Neural-network predictions

Formula & Method & Remark & Static dielectric constant \\
\hline
amorphous Ga62Si26Y12 oxynitride with 23% N & ML-r2SCAN meta-GGA & a learned potential made the glass & 11.2 \\
germanium-tellurium-selenium glass (16 at.% Ge, 44 at.% Te and 40 at.% Se) & ML-r2SCAN meta-GGA & a learned potential made the glass & 17.1 \\
amorphous Zr33Y26Hf22Ti19 oxide & ML-r2SCAN meta-GGA & a learned potential made the glass & 22.2 \\
IGTO glass (In:Ga:Sn = 75:21:4) & ML-r2SCAN meta-GGA & a learned potential made the glass & 15.3 \\
Zr20.8Sc20O34.3N24.9 glass & ML-r2SCAN meta-GGA & a learned potential made the glass & 26.6 \\
Mg19.8Al19Hf4.3O56.9 glass & ML-r2SCAN meta-GGA & a learned potential made the glass & 10.4 \\
silicon-arsenic-tellurium glass (28 at.% Si, 19 at.% As and 53 at.% Te) & ML-r2SCAN meta-GGA & a learned potential made the glass & 12.7 \\
amorphous Ta81Si19 oxide & ML-r2SCAN meta-GGA & a learned potential made the glass & 14.5 \\